{"compound": "amorphous Bi57Si25Ge11Y7 oxide", "method": "ML-r2SCAN+rVV10", "remark": "a learned potential made the glass", "formation energy per atom [eV atom⁻¹]": -2.01}
{"compound": "amorphous 59.1TiO₂-13.6Al₂O₃-27.3MgO (mol%)", "method": "ML-r2SCAN+rVV10", "remark": "a learned potential made the glass", "formation energy per atom [eV atom⁻¹]": -3.23}
{"compound": "amorphous Mo₅₄B₃₁Ti₉Hf₆ alloy", "method": "ML-r2SCAN", "remark": "a learned potential made the glass", "formation energy per atom [eV atom⁻¹]": -0.11}
{"compound": "amorphous 61TeO₂-39ZnO (mol%)", "method": "ML-r2SCAN+rVV10", "remark": "a learned potential made the glass", "formation energy per atom [eV atom⁻¹]": -1.27}
{"compound": "amorphous Si74Al26 oxynitride with 5% N", "method": "ML-r2SCAN+rVV10", "remark": "a learned potential made the glass", "formation energy per atom [eV atom⁻¹]": -2.88}
{"compound": "amorphous 65.9HfO₂-11.7Ga₂O₃-15.6WO₃-6.7SiO₂ (mol%)", "method": "ML-r2SCAN+rVV10", "remark": "a learned potential made the glass", "formation energy per atom [eV atom⁻¹]": -3.09}
{"compound": "amorphous Co42Fe33Zr25", "method": "ML-r2SCAN", "remark": "a learned potential made the glass", "formation energy per atom [eV atom⁻¹]": -0.03}
{"compound": "amorphous Si86Na14 at 2.254 g/cm³", "method": "ML-r2SCAN+rVV10", "remark": "a learned potential made the glass", "formation energy per atom [eV atom⁻¹]": 0.20}